Estimated by a model fitted to DFT

Nickel in an interstitial position paired with a silicon atom occupying a gallium lattice site in monoclinic Ga2O3 was studied in estimated HSE, where its E_bind for neutral defects (isolated defects minus complex) equals 0.02 eV.

Al_i migration in monoclinic O2Zr in P21/c, No. 14 (q=+3) was studied in ML-predicted r²SCAN, where its migration barrier equals 2.25 eV.

Fluorine in an interstitial position paired with a sulfur atom occupying a phosphorus lattice site in InP was studied in surrogate HSE, where its E_bind for (S_P–F_i)^0 from S_P^+ + F_i^- (isolated defects minus complex) equals 0.49 eV.

A chlorine atom occupying a nitrogen lattice site paired with a beryllium atom occupying a boron lattice site in cubic BN was studied in ML-predicted HSE, where its E_bind for (Be_B–Cl_N)^- from Be_B^- + Cl_N^0 (isolated defects minus complex) equals 0.88 eV.